Neural-network predictions for real and hypothetical materials (not first-principles results):

[ML-r2SCAN meta-GGA] ZrNiLa₂S₅ (Cmc2₁): cohesive energy = 5.65 eV/atom
[ML-r2SCAN meta-GGA] Hf₄SiAs₂ (P6₃/mmc): zero point energy = 31.5 meV/atom